ML-r²SCAN+rVV10 with HSE06 band edges predicts that the CoSb3(110)/Na3P(0001) interface, fit 2 has a valence band step from Na3P to CoSb3 of 0.8 eV.
ML-r²SCAN+rVV10 predicts that amorphous Ca87Zr13 oxynitride with 92% N (remark: a learned potential made the glass) has a volumetric mass density of 3.0 g/cm3.
ML-r²SCAN+rVV10 with HSE06 band edges gives monolayer GaS on AuIn2(111) (remark: this method failed a lab check) an electron injection barrier of 0.6 eV.
ML-r²SCAN+rVV10 gives monolayer arsenene on Ag(100) an unrelaxed interfacial cleavage energy of 0.8 J/m^2.